Q: What does ML-RPBE give for a (112) slab of YCu$_3$Ge [I4mm, tetragonal]?
A: The adsorption energy of N by RPBE is 0.1 eV.

Q: What does ML-r²SCAN+rVV10 give for amorphous Si$_{0.6}$Y$_{0.31}$Ti$_{0.09}$O$_{1.85}$ (remark: a learned potential made the glass)?
A: The formation energy is -3.3 eV/atom.

Task: estimate the ML-r2SCAN meta-GGA result for a (0001) slab of Sc$_6$In$_4$Au$_5$ [R$\bar{3}$m, rhombohedral].
Answer: work function 3.7 eV

Task: estimate the ML-r²SCAN+rVV10 result for Pt(001) on Ta-ended TaB2(0001) (aluminium diboride structure) (remark: this method failed a lab check).
Answer: work of separation 6.3 J/m²

Q: What does ML-r²SCAN+rVV10 give for Cs$_2$KP [P6$_3$/mmc, hexagonal]?
A: The electron effective mass is 0.24 electron masses.

Q: What does ML-r2SCAN meta-GGA give for a (001) slab of CuCd$_2$GaS$_4$ [I$\bar{4}$2m, tetragonal]?
A: The surface energy is 0.6 J/m².

Q: What does ML-HSE06 hybrid DFT give for Mo at the vanadium position in V$_2$Te$_5$ [Pnma, orthorhombic] (remark: further charges may be stable)?
A: The transition level above valence band (+1/0) is 0.5 eV.

Q: What does ML-r2SCAN meta-GGA give for YNiMg$_4$ [Cmcm, orthorhombic]?
A: The phonon-limited resistivity at 300 K is 22 μΩ cm.

Q: What does ML-r2SCAN meta-GGA give for Ba$_2$Zr$_2$O$_7$ [Imm2, orthorhombic]?
A: The predicted band gap is 3.1 eV.

Q: What does ML-r2SCAN meta-GGA give for Li$_3$AsP$_2$ [P$\bar{3}$m1, trigonal]?
A: The plasma frequency is 2.6 eV.

Task: estimate the ML-r2SCAN meta-GGA result for amorphous Se$_{0.89}$Te$_{0.11}$ (remark: a learned potential made the glass).
Answer: static dielectric constant 11

Task: estimate the ML-HSE06 with spin–orbit coupling result for the Zn$_{0.25}$Cd$_{0.75}$Se–In$_{0.0625}$Al$_{0.0625}$Ga$_{0.875}$Sb heterointerface grown on GaAs(001) (remark: this method failed a lab check).
Answer: electron barrier from the first layer into the second 0.6 eV

Q: What does ML-r²SCAN+rVV10 give for Sc$_2$ZnCdHg$_2$ [Cmc2$_1$, orthorhombic]?
A: The predicted band gap is 0.0 eV.

Q: What does ML-r²SCAN with HSE06 band edges give for C at the P position in Cd$_7$SnP$_{16}$ [P2$_1$/c, monoclinic] (remark: further charges may be stable)?
A: The transition level above valence band (0/-1) is 0.2 eV.

Q: What does ML-r²SCAN+rVV10 give for the Cr (110)/NiSi$_2$ (110) (fluorite type) interface (remark: this method failed a lab check)?
A: The work of separation is 3.9 J/m².

Q: What does ML-r2SCAN meta-GGA give for Mn$_{19}$Pb$_4$As$_{10}$ [P$\bar{3}$m1, trigonal]?
A: The bulk modulus is 54 GPa.